Estimates from a network trained on simulations for real and hypothetical materials (not simulated directly).

Calculations on Zr₃Ga₂ on BeTe(001) with ML-r²SCAN with HSE06 band edges (remark: this method failed a lab check) yield an n-type Schottky barrier height of 1.67 eV.
Calculations on SbGaTe₃ (Cc, #9) with ML-r²SCAN yield an electronic part of the relative permittivity at the r²SCAN level of 12.9.